Formula & Symmetry & Method & Result \\
\hline
ZnIn2Te4 & I-42m & ML-r²SCAN & electronic permittivity 8.7 \\
CdP4O10 & Amm2 & ML-HSE & electronic permittivity 2.51 \\
InFrS$_2$ & I4/mcm, #140 & ML-r²SCAN & electronic permittivity by r2SCAN 4.40 \\
CdMnO3 & R-3 & ML-HSE & electronic permittivity 5.88 \\
Ca$_5$Ba$_4$B$_6$N$_{12}$ & P-43m, #215 & ML-r²SCAN & electronic permittivity by r2SCAN 4.05 \\
Er5Co2As5Pd3 & P21/c & ML-r²SCAN & electronic permittivity 18.7 \\
Ba16CaEr2Cu17O29 & P1 & ML-r²SCAN+U and PBEsol+U & electronic permittivity 4.90 \\
PbTl$_4$I$_6$ & Pmc2$_1$, #26 & ML-r²SCAN and r²SCAN+rVV10 & electronic permittivity 6.31 \\
SrCr(AsO4)2 & C2/m & ML-r²SCAN+U and HSE06 & electronic permittivity 3.73 \\
Rb2MgFeAg2F10 & P-1 & ML-HSE & electronic permittivity 3.08 \\
BiBa$_3$As & Pmmn, #59 & ML-r²SCAN and r²SCAN+rVV10 & electronic permittivity 9.3 \\
Cu$_3$KSe$_2$ & P-3m1, #164 & ML-r²SCAN & electronic permittivity by r2SCAN 5.64 \\
RhBaGeO$_6$ & P312, #149 & ML-HSE & electronic permittivity 5.66 \\
AuRbSe$_3$ & C2/c, #15 & ML-HSE & electronic permittivity 6.19 \\
Bi$_2$TeSe$_2$ & Immm, #71 & ML-r²SCAN and r²SCAN+rVV10 & electronic permittivity 23.7 \\
MnBaF$_6$ & P-1, #2 & ML-HSE & electronic permittivity 2.65 \\
NbH$_2$I$_9$ & P4/nmm, #129 & ML-r²SCAN & electronic permittivity by r2SCAN 6.13 \\
Rb11BaLaZr5Sb12 & P1 & ML-r²SCAN & electronic permittivity 6.98 \\
HgGa$_2$Mg$_2$CaF$_{12}$ & P2$_1$, #4 & ML-r²SCAN & electronic permittivity 2.33 \\
W$_3$NpK$_2$O$_{12}$ & R-3m, #166 & ML-r²SCANh & electronic permittivity 4.53 \\
VTa$_2$AlLi$_2$O$_{10}$ & I4/m, #87 & ML-r²SCAN & electronic permittivity 4.45 \\
Cd$_4$MgSr$_3$O$_8$ & P3m1, #156 & ML-r²SCAN & electronic permittivity 4.14 \\
CuAlTe2 & P-42m & ML-HSE & electronic permittivity 7.72 \\
Ca$_2$ZnBaF$_8$ & P-1, #2 & ML-HSE & electronic permittivity 2.16 \\
Ba2BiAlSe5 & Pnma & ML-r²SCAN & electronic permittivity 6.19 \\
Ir$_3$Fe$_2$Y$_9$Ca$_3$O$_{27}$ & P2$_1$, #4 & ML-r²SCAN & electronic permittivity 6.34 \\
MoCrLa$_2$N$_6$ & Pna2$_1$, #33 & ML-r²SCANh & electronic permittivity 8.4 \\
Cu2Mo3O8 & P63mc & ML-r²SCAN & electronic permittivity 9.5 \\
NaB3H8 & Pmmn & ML-HSE & electronic permittivity 2.54 \\
MgY$_2$O$_4$ & Pm, #6 & ML-HSE & electronic permittivity 3.51 \\
Ba3Cr2Si3O12 & Ia-3d & ML-HSE & electronic permittivity 3.48 \\
CuAlF$_5$ & P-1, #2 & ML-r²SCAN & electronic permittivity 2.33 \\